Learned estimates of DFT results for possibly hypothetical materials (not calculations):

Calculations on GaGeSbS (P-4, No. 81) with ML-r²SCAN+rVV10 and r²SCAN yield a hole polaron binding of 6.2 meV.
Calculations on AgAuScInO₄ (P2₁/m, no. 11) with ML-HSE06 yield a volume of 14.4 Å³ per atom.